# Predictions of a model fitted to DFT for possibly hypothetical materials

* (H3O)2CsAlF6 (Pa-3), at 300 K: ML-r2SCAN isotopically pure lattice thermal conductivity 1.25 W/(m K)
* HgAl(BO3)F2 (P-62c), 300 K: ML-r2SCAN isotopically pure lattice thermal conductivity 2.62 W/(m K)
* BaCuAs (I41md): ML-r²SCAN+rVV10 mean lattice thermal conductivity with one isotope of each element at 300 K by the Boltzmann equation in r2SCAN 2.89 W/(m K)
* Tl3Fe2S4 (Pnma), 300 K: ML-r2SCAN isotopically pure lattice thermal conductivity 0.45 W/(m K)
* Be3Ga6P3C3N17 (Cmc21), temperature: 300: ML-r²SCAN+rVV10 mean lattice thermal conductivity with one isotope of each element at 300 K by the Boltzmann equation in r2SCAN 36 W/(m K)
* K2NaLuP2 (Ibam), 300 K: ML-r²SCAN+rVV10 isotopically pure lattice thermal conductivity 2.04 W/(m K)
* Nd3CuSnS7 (P63), at 300 K: ML-r2SCAN isotopically pure lattice thermal conductivity 1.58 W/(m K)
* RbNa3CdAs2 (Cc), 300 K: ML-r²SCAN+rVV10 isotopically pure lattice thermal conductivity 0.74 W/(m K)
* Co3IrSb4S4 (R3): ML-r²SCAN+rVV10 mean lattice thermal conductivity with one isotope of each element at 300 K by the Boltzmann equation in r2SCAN 12.4 W/(m K)
* CuGaO2 (P63/mmc), at 300 K: ML-r2SCAN isotopically pure lattice thermal conductivity 33 W/(m K)
* Tb2ZrIn2PtS10 (P-1): ML-r²SCAN+rVV10 mean lattice thermal conductivity with one isotope of each element at 300 K by the Boltzmann equation in r2SCAN 2.10 W/(m K)
* CsHoCdS3 (Cmcm), at 300 K: ML-r²SCAN+rVV10 isotopically pure lattice thermal conductivity 1.79 W/(m K)
* Cs2Tl2CdSnTeSe4 (P-1): ML-r2SCAN mean lattice thermal conductivity with one isotope of each element at 300 K by the Boltzmann equation in r2SCAN 0.240 W/(m K)
* YCoO3 (yttrium cobaltite) (Cmcm), 300 K: ML-r2SCAN isotopically pure lattice thermal conductivity 21.9 W/(m K)
* NaBrO3 (sodium bromate) (R3c), temperature: 300: ML-r2SCAN mean lattice thermal conductivity with one isotope of each element at 300 K by the Boltzmann equation in r2SCAN 1.37 W/(m K)
* TaN(NH) (Pmn21), 300 K: ML-r²SCAN+U isotopically pure lattice thermal conductivity 18.8 W/(m K)
* LaTaPt2Sn2 (Pmn21), temperature: 300: ML-r2SCAN mean lattice thermal conductivity with one isotope of each element at 300 K by the Boltzmann equation in r2SCAN 4.9 W/(m K)
* Eu(SeO3)Br (Pnma), 300 K: ML-r2SCAN isotopically pure lattice thermal conductivity 1.06 W/(m K)
* Sb2Te2Se (R-3m), 300 K: ML-r²SCAN+rVV10 isotopically pure lattice thermal conductivity 1.75 W/(m K)
* HgTiO3 (mercury titanate) (C2/m), 300 K: ML-r2SCAN isotopically pure lattice thermal conductivity 3.5 W/(m K)
* Ca8Zn2Te5Se5 (R-3m), 300 K: ML-r²SCAN+rVV10 isotopically pure lattice thermal conductivity 3.6 W/(m K)
* InTeI (P21/c), at 300 K: ML-r²SCAN+rVV10 isotopically pure lattice thermal conductivity 0.60 W/(m K)
* SrPd3Hf4O12 (Im-3), 300 K: ML-r2SCAN isotopically pure lattice thermal conductivity 9.4 W/(m K)
* SrCuW2O8 (P-1), 300 K: ML-r2SCAN isotopically pure lattice thermal conductivity 2.63 W/(m K)
* ordered AlSb0.25P0.75 (Amm2), temperature: 300: ML-r2SCAN mean lattice thermal conductivity with one isotope of each element at 300 K by the Boltzmann equation in r2SCAN 35 W/(m K)
* ZnNiF6 (R-3), 300 K: ML-r²SCAN+U isotopically pure lattice thermal conductivity 7.1 W/(m K)
* Al2Ga3As3S3 (P21/c): ML-r2SCAN mean lattice thermal conductivity with one isotope of each element at 300 K by the Boltzmann equation in r2SCAN 11.6 W/(m K)
* Sn3GeSe8 (P21), at 300 K: ML-r²SCAN+rVV10 isotopically pure lattice thermal conductivity 1.32 W/(m K)
* SrSn4Te5 (Cm): ML-r²SCAN+rVV10 mean lattice thermal conductivity with one isotope of each element at 300 K by the Boltzmann equation in r2SCAN 0.83 W/(m K)
* CoSeO4·H2O (C2/c), 300 K: ML-r2SCAN isotopically pure lattice thermal conductivity 2.60 W/(m K)
* ScAgO2 (R-3m): ML-r2SCAN mean lattice thermal conductivity with one isotope of each element at 300 K by the Boltzmann equation in r2SCAN 21.3 W/(m K)
* Cs2O (cesium oxide) (Fm-3m), 300 K: ML-r2SCAN isotopically pure lattice thermal conductivity 1.59 W/(m K)